None of the values below was calculated or measured; each is a machine-learned estimate of what the named method would yield. Some random noise has been added.

Note on Ta-terminated TaN(10-12) (tungsten carbide type) coated with Ag(111), with oxygen at 11.7 atoms per nm² at the boundary (remark: not checked against measurements): work of separation (relaxed separated slabs minus the joined interface, per unit area, with the impurity on its preferred side) with ML-estimated r2SCAN is about 0.0 J m-2.
For an extra chromium atom between lattice sites at the interface of Si(100) with an overlayer of NbNi3 (remark: an idealized interface), the ML-estimated r2SCAN segregation energy (energy change on moving the dopant from inside the semiconductor to its most stable interface site) is -2.2 eV.
The complex binding energy (positive if bound) for neutral pair from neutral constituents for S replacing O adjacent to vanadium replacing Al in theta-aluminum(III) oxide, according to ML-estimated HSE06, is -0.4 eV.
Modelling the copper interstitial at the interface of Cr on SiGe(100) (remark: an idealized interface) with ML-estimated r2SCAN, one finds that the dopant segregation energy (best interface site relative to the semiconductor interior, negative if the interface is preferred) is about -1.3 eV.
In the ML-estimated HSE06 description of a manganese–silicon defect pair (Mnᵢ–Si_{Hf}) in orthorhombic hafnium oxide HfO₂ (Pca2₁, #29), the binding energy E_b (energy cost of separating the pair) for neutral pair from neutral constituents is 2.2 eV.
The binding energy (positive if bound) for neutral pair from neutral constituents obtained with ML-estimated HSE06 for a Sc–Mo defect pair (Sc_{i}–Mo_{i}) in corundum (Al2O3) is 0.9 eV.
For the binding energy (cost of moving the two defects far apart, all species neutral) for the Mg_W substitutional defect immediately neighbouring silicon at a site normally held by S in 1L WS2, the ML-estimated HSE06 value is 1.2 eV.
ML-estimated r2SCAN segregation energy per dopant atom for a single titanium interstitial at the interface that Si(111) forms with CuAl (remark: an idealized interface): -2.0 eV.
We report the ML-estimated r2SCAN+rVV10 relaxed separation energy per unit area for an overlayer of Au(111) on rutile-type SnO2(110) with 0.25 ML of nitrogen at the buried interface (remark: this method failed a lab check: a work of adhesion's change between two substrates) as 0.8 J m-2.
According to ML-estimated HSE06, the binding energy (positive if they attract) (between neutral defects) for substitutional S complexed with interstitial Na in silicon-I equals about 0.7 eV.
Question: For the Fe_Zn-Te_O complex in B4 ZnO, what is the binding energy (positive if they attract) (between neutral defects) in ML-estimated HSE06? Answer: about 0.23 eV.
For a complex of a substitutional vanadium impurity and the Pt interstitial in Si-I, the ML-estimated HSE06 binding energy E_b (energy released on pairing) for neutral pair from neutral constituents is about 1.48 eV.
ML-estimated HSE06 puts the E_b (neutral defects, positive = bound) for the Cu-Ni pair (Cu(Si)–Ni(i)) in zinc-blende SiGe (chemically ordered alloy) at 1.8 eV.
